compound; symmetry; theory; remark; result
(H3O)2H2As2O6; Pccn, #56; ML-r²SCAN+rVV10; -; effective hole mass 4.4 m0
Fm-3m TiN(100) on top of I4_1/amd TbVO4(110); -; ML-r²SCAN+rVV10; this method failed a lab check; interface separation energy 1.16 J/m^2
Ca in Ta at 500 K; -; ML-r2SCAN meta-GGA; -; Gibbs energy of GB segregation -1.19 eV
Ibam SiS2(010) on an Ibam Ba2ZnAs2(010) substrate; -; ML-r²SCAN+rVV10 with HSE06 band edges; -; VBO (SiS2 − Ba2ZnAs2) -3.32 eV